Machine-learning estimates, not calculations

## tetragonal Cs₂HgO₂(110)/tetragonal BaTiO₃(110) interface
ML-r2SCAN+rVV10 results
work of separation: 0.7 J/m²

## P63/mmc Ti2InN(0001) on P6/mmm LaGa2(0001)
ML-r2SCAN+rVV10 results
work of separation: 3.7 J/m²

## tetragonal InBi(102)/tetragonal NbPd₃(101) interface
ML-r2SCAN+rVV10 results
work of separation: 2.8 J/m²

## hexagonal Cr₂AlC(0001)/cubic Ir(110) interface
ML-r2SCAN+rVV10 results
work of separation: 5.8 J/m²

## Rh(001) deposited on orthorhombic perovskite-type SrSnO₃(001)
ML-r2SCAN+rVV10 results
remark: this method failed a lab check: a work of adhesion's change between two substrates
work of separation: 2.3 J/m²

## hexagonal Ho(101̄1)/CsCl-type TmTl(110) interface
ML-r2SCAN+rVV10 results
work of separation: 2.1 J/m²

## P4/mmm TiAl(001) on Cmc21 WP2(111)
ML-r2SCAN+rVV10 results
work of separation: 4.7 J/m²

## P-3m1 Ta2C(01-11) on Ia-3 Pr2O3(110)
ML-r2SCAN+rVV10 results
remark: this method failed a lab check: work of separation
work of separation: 1.9 J/m²